Calculated results with some random noise added

approximate hybrid DFT (HSE06) run on β-trisilicon tetranitride, pair made of a vacant Si site and a Ti dopant on a Si site (remark: Ti_Si–v_Si(0) can rearrange into a lower defect; the host may rearrange around Ti_Si–v_Si(0); the host may rearrange around Ti_Si–v_Si(-1); Ti_Si–v_Si can rearrange into a lower defect) finished: transition level above valence band (0/-1) = 1.09 eV
approximate hybrid DFT (HSE06) run on CuAu-type InGaAs2, pair made of a vacant In site and a Si dopant on a Ga site, alloy with ordered site occupancy (remark: Si_Ga–v_In(-1) can rearrange into a lower defect; Si_Ga–v_In can rearrange into a lower defect) finished: transition level above valence band (0/-1) = 0.57 eV
approximate hybrid DFT (HSE06) run on gallium monoarsenide, pair made of a Si dopant on an As site and a Si dopant on an As site finished: transition level above valence band (0/-1) = 0 eV
approximate hybrid DFT (HSE06) run on h-boron nitride, pair made of a vacant N site and a C dopant on a B site (remark: C_B–v_N can rearrange into a lower defect) finished: transition level above valence band (+2/+1) = 1.32 eV
approximate hybrid DFT (HSE06) run on rhombohedral lanthanum aluminium oxide (R-3c), pair made of a N dopant on an O site and a Mg dopant on an Al site (remark: Mg_Al–N_O(+1) has rearranged away from the named sites; the host may rearrange around Mg_Al–N_O(+1)) finished: transition level above valence band (+1/-1) = 0.83 eV
approximate hybrid DFT (HSE06) run on 4H-SiC (P63mc), N on C's site next to S on C's site (remark: at or just beyond a band edge in HSE06) finished: transition level above valence band (0/-1) = 2.76 eV
approximate hybrid DFT (HSE06) run on bixbyite diindium trioxide, pair made of a Sn dopant on an In site and a C dopant on an O site (remark: C_O–Sn_In(+7) has rearranged away from the named sites; C_O–Sn_In(+7) may not be converged; C_O–Sn_In(+5) may not be converged) finished: transition level above valence band (+7/+5) = 0.41 eV
approximate hybrid DFT (HSE06) run on α-quartz silicon(IV) oxide (P3221), pair made of a N dopant on an O site and a B dopant on a Si site (remark: B_Si–N_O(+3) may not be converged; B_Si–N_O(+2) has rearranged away from the named sites; the host may rearrange around B_Si–N_O(+2); the host may rearrange around B_Si–N_O(+3)) finished: transition level above valence band (+3/+2) = 0.93 eV
approximate hybrid DFT (HSE06) run on rutile tin(IV) oxide (P42/mnm), pair made of a vacant O site and a Nb dopant on a Sn site (remark: at or just beyond a band edge in HSE06) finished: transition level above valence band (+1/0) = 3.37 eV
approximate hybrid DFT (HSE06) run on zirconium(IV) silicate (I41/amd), silicon–oxygen divacancy (remark: the host may rearrange around v_O–v_Si(+1); v_O–v_Si can rearrange into a lower defect) finished: transition level above valence band (+1/-2) = 2.5 eV
approximate hybrid DFT (HSE06) run on wurtzite GaN (P63mc), B on Ga's site next to In on Ga's site finished: transition level above valence band (+1/0) = 0.38 eV
approximate hybrid DFT (HSE06) run on zinc monoxide, pair made of a S dopant on an O site and a N dopant on an O site (remark: N_O–S_O can rearrange into a lower defect) finished: transition level above valence band (+2/+1) = 0.25 eV
approximate hybrid DFT (HSE06) run on 2H-tungsten(IV) sulfide, pair made of a N dopant on a S site and a C dopant on a S site (remark: C_S–N_S(-2) has its parts in two layers; C_S–N_S(-3) has its parts in two layers; at or just beyond a band edge in HSE06) finished: transition level above valence band (-2/-3) = 1.38 eV
approximate hybrid DFT (HSE06) run on wurtzite AlN (P63mc), Li on Al's site next to interstitial H finished: transition level above valence band (-1/-3) = 4.69 eV
approximate hybrid DFT (HSE06) run on 2H-moly disulfide, sulfur divacancy finished: transition level above valence band (0/-1) = 1.26 eV
approximate hybrid DFT (HSE06) run on diamond cubic Si (Fd-3m), Se on Si's site next to interstitial O finished: transition level above valence band (+1/0) = 0.71 eV
approximate hybrid DFT (HSE06) run on monoclinic gallium sesquioxide, pair made of a Mg dopant on a Ga site and an In dopant on a Ga site finished: transition level above valence band (0/-1) = 0.84 eV
approximate hybrid DFT (HSE06) run on θ-aluminum(III) oxide, pair made of a Mg dopant on an Al site and a Hf dopant on an Al site finished: transition level above valence band (+1/0) = 0.08 eV
approximate hybrid DFT (HSE06) run on magnesium monoxide, pair made of an interstitial H atom and a Sc dopant on a Mg site (remark: at or just beyond a band edge in HSE06) finished: transition level above valence band (0/-1) = 6.56 eV
approximate hybrid DFT (HSE06) run on diamond-cubic Ge (Fd-3m), P on Ge's site next to Sb on Ge's site finished: transition level above valence band (+2/0) = 0.73 eV
approximate hybrid DFT (HSE06) run on carbon (Fd-3m), pair made of a substitutional P dopant and a substitutional O dopant finished: transition level above valence band (0/-1) = 2.57 eV
approximate hybrid DFT (HSE06) run on monoclinic hafnium(IV) oxide, pair made of a vacant O site and a N dopant on an O site finished: transition level above valence band (+4/+3) = 1.28 eV
approximate hybrid DFT (HSE06) run on C-type yttrium sesquioxide, oxygen divacancy finished: transition level above valence band (+3/+2) = 2.83 eV
approximate hybrid DFT (HSE06) run on m-zirconium(IV) oxide, pair made of a vacant O site and an Al dopant on a Zr site finished: transition level above valence band (0/-1) = 5.14 eV